Surrogate-model predictions

{"compound": "baddeleyite-type HfO2", "system": "nearest-neighbour configuration of one Cu atom in an interstitial position and one Na atom in place of a host Hf atom", "method": "ML-HSE06", "remark": "shallow levels aren't counted", "transition level above valence band (-2/-4) [eV]": 5.53}
{"compound": "4H-SiC", "space_group": "P63mc", "system": "interstitial F atom adjacent to a single K interstitial", "method": "surrogate HSE06", "E_B (neutral) [eV]": 4.02}
{"compound": "bulk 2H-tungsten diselenide", "system": "vanadium hopping between interstitial positions, charge state +1", "method": "ML-estimated HSE06", "migration barrier [eV]": 1.26}
{"compound": "Si", "space_group": "Fd-3m", "system": "Bi migration by the interstitial mechanism, diamond-cubic, charge +1", "method": "estimated HSE06", "energy barrier for diffusion (excluding formation) [eV]": 1.22}